Q: What does ML-r²SCAN give for a Sc3MgN4(210) slab in Pm-3m?
A: The workfunction is 3.96 eV.

Q: What does ML-r²SCAN give for a CaLiGe(101) slab in Pnma?
A: The workfunction is 2.91 eV.

Q: What does ML-r²SCAN give for the (201) surface of TaFe2C2 in P-3m1?
A: The workfunction is 4.09 eV.

Q: What does ML-r2SCAN+rVV10 give for a V3Ge(130) slab in P4_2/n?
A: The workfunction is 4.17 eV.